Estimated by a model fitted to DFT

Formula; Method; Remark; Work of separation W_sep [J/m^2]
Au(111) on NaF(110) (rock salt structure); ML-predicted r2SCAN+rVV10; this method failed a lab check: a work of adhesion's change between two substrates; 0.5
AlNbO4(20-1)/Ar(111) junction; ML-predicted r2SCAN+rVV10; -; 0.18
P21/c SrBiO3(011) on Pmc21 AlGaN2(010) [wurtzite (10-10)]; ML-predicted r2SCAN+rVV10; -; 1.67
HfH2(112)/ScPt3(100) junction; ML-predicted r2SCAN+rVV10; -; 3.87
NiGe(101)/PtTe2(0001) junction; ML-predicted r2SCAN+rVV10; -; 1.35
Sn(110)/HfSiO4(110) junction; ML-predicted r2SCAN+rVV10; this method failed a lab check: work of separation; 0.43
Fm-3m Pt(100) on Cmcm BaPdS2(110); ML-predicted r2SCAN+rVV10; this method failed a lab check: work of separation; 1.73
Ru(10-10)/Ti(10-10) junction; ML-predicted r2SCAN+rVV10; -; 5.98